* orthorhombic InPdPu (space group No. 74): ML-DFT-r2SCAN lead of parallel spins over the best other order -30 meV per magnetic atom
* orthorhombic YCa2GeS5 (space group No. 36): ML-r²SCAN+rVV10 (remark: probably metallic, and in good metals electrons carry most of the heat) minimum lattice thermal conductivity 0.767 W/(m K)
* La6AgSn3 (space group P21/m): ML-DFT-r2SCAN lowest plasma frequency 1.09 eV
* Y8RhGa2 (space group Pmma): ML-DFT-r2SCAN states at Fermi level with spin-orbit coupling 0.67 per eV per atom